monoclinic K$_8$NaLi$_7$Bi$_8$Cl$_{40}$ (C2) / ML-DD-r2SCANH with spin-orbit coupling / energy by which the lowest direct gap exceeds the band gap with the DD-r2SCANH functional 0.015 eV
tetragonal Ti$_3$V$_2$ (P4/mbm) / ML-optB86b-vdW / total density of states (TDOS) at E$_F$ 1.47 per eV per atom
tetragonal SrTiZn$_2$ (P4/mmm) / ML-r2SCAN meta-GGA / interband part of Im ε(ω) at a photon energy of 5 eV 5.45
orthorhombic Ba$_2$S$_3$ (Cmc2$_1$), substitutional chlorine on the sulfur site, in the growth regime where the defect forms most readily / ML-r2SCAN+rVV10 with HSE06 band edges (remark: further charges may be stable) / defect formation energy at the valence band maximum (q = -1) 2.39 eV